Machine-learning estimates, not calculations

We ran estimated r2SCAN+rVV10 on a SiO2 (001) [P43212]/cubic La2Sn2O7 (100) junction and found that its ideal work of separation is 3 J m-2.